{"formula": "SrGd3Ga3Sb2", "sg": "Cm", "xc": "ML-r2SCAN", "shear modulus [GPa]": 40.2}